Approximate values from a learned model for real and hypothetical materials (not calculations).

According to ML-r2SCAN+U, NiPtO3 [No. 148] has a hole mass of 3.5 m_e. According to ML-DFT-r2SCAN, NaTl3(TeO3)2 [P-3m1] has a hole mass of 1.68 m_e. According to ML-r2SCAN+U, Sc11CrW12O48 [No. 10] has a hole mass of 6.2 m_e. At the ML-DFT-r2SCAN level, SnB4O7 [No. 9] shows a hole mass of 2.01 m_e. At the ML-DFT-r2SCAN level, CsCuHfTe3 [Cmcm] shows a hole mass of 0.305 m_e. According to ML-r2SCAN+rVV10, Ca3Sr3Sb2As4 [No. 189] has a hole mass of 0.50 m_e. According to ML-r2SCAN+rVV10, BaSiS3 [No. 15] has a hole mass of 2.24 m_e. At the ML-DFT-r2SCAN level, Y3NbO7 [No. 63] shows a hole mass of 1.68 m_e. At the ML-r2SCAN+U level, CaOF2 [C2] shows a hole mass of 13.9 m_e. At the ML-r2SCAN+rVV10 level, P12H24Br3O12Sm [No. 146] shows a hole mass of 8.4 m_e. At the ML-r2SCAN+U+rVV10 level, Lu3SBr7 [No. 81] shows a hole mass of 2.92 m_e. At the ML-r2SCAN+rVV10 level, MgSb2H4F16 [No. 2] shows a hole mass of 22.0 m_e. At the ML-r2SCAN+rVV10 level, Rb2Sc3Al3Tl2F16 [P321] shows a hole mass of 6.8 m_e. At the ML-DFT-r2SCAN level, PuO(CO3) [No. 194] shows a hole mass of 7.2 m_e. According to ML-r2SCAN+U, NaNi2(SeO4)2(OH)·H2O [Cm] has a hole mass of 5.0 m_e. At the ML-DFT-r2SCAN level, CsRa(BH4)3 [P21212] shows a hole mass of 5.0 m_e.